Gd2MoO6 in P2/c, neutral O vacancy, O-rich by ML-r2SCAN -> defect formation energy 4.25 eV
monoclinic Cd1 Mo2 O6 Rh1 in No. 14, neutral vacant Cd site, Cd-rich by ML-r2SCAN -> defect formation energy 1.29 eV
monoclinic ordered PbSe0.5S0.5 in No. 11, neutral vacant S site, S-rich by ML-r2SCAN -> defect formation energy 2.52 eV
trigonal S11 Se11 Te2 W12 in No. 157, neutral vacant Se site, Se-rich by ML-r2SCAN -> defect formation energy 2.88 eV
orthorhombic ordered Ba0.75Sr0.25S in No. 65, neutral vacant Sr site, Sr-rich by ML-r2SCAN+rVV10 -> defect formation energy 7.88 eV
monoclinic O5 P1 Pt1 in No. 15, neutral vacant O site, O-rich by ML-r2SCAN -> defect formation energy 1.19 eV
monoclinic Ba1 Se1 Te1 in No. 9, neutral vacant Ba site, Ba-rich by ML-r2SCAN+rVV10 -> defect formation energy 6.28 eV
orthorhombic ordered V3Sn0.5Ge0.5 in No. 38, neutral vacant Ge site, Ge-rich by ML-r2SCAN -> defect formation energy 3.53 eV